These calculated values have been blurred a little, so none is exact.

Using approximate hybrid DFT (HSE06), we find that the pairing energy for neutral defects (positive means attraction) for a Cl-for-Te substitution next to a P-for-Te substitution (Cl_Te–P_Te) in ZnTe is about 3.04 eV.
In approximate r2SCAN+rVV10, the W_sep associated with orthorhombic phosphorus (010) covered by orthorhombic tantalum(V) nitride (001) is about 1.6 J/m².
At the approximate DFT (r2SCAN) level, the highest saddle-point energy for solute jumps for V_Ag-mediated Ti_Ag diffusion in Ag is 0.9 eV.
Approximate hybrid DFT (HSE06) transition level ε(2+/+) measured from the VBM for a Sc vacancy next to H in an interstitial position (V_Sc–H_i) in cubic Sc2O3 (Ia-3, no. 206) (remark: the host may rearrange around v_Sc–H_i(+2); the host may rearrange around v_Sc–H_i(+1)): about 0.12 eV.
In this work, the E_c(Zn0.25Mg0.75S) - E_c(Zn0.4375Cd0.5625S) for the ZnCdS (43.75% Zn)/ZnMgS (25% Zn) heterojunction (substrate: GaAs(110)) at the approximate HSE06 + SOC level is about 1.03 eV.
Result for I41/a BaWO4(001) on Pnma LaInO3(100), approximate r2SCAN+rVV10 with HSE06 band edges level, E_c(BaWO4) - E_c(LaInO3): about 0.44 eV.
In the case of a F-for-O substitution next to a Li-for-Mg substitution (F_O–Li_Mg) in MgO, the pairing energy for Fermi energy at the valence band edge (positive means attraction) from approximate hybrid DFT (HSE06) is 0.58 eV.
Note that the approximate r2SCAN+rVV10 with HSE06 band edges E_F − E_v at the interface for the copper (100)–ML tungsten disulfide interface (remark: this method failed a lab check: a barrier's change between two contacts, against spectra) is 1.61 eV.
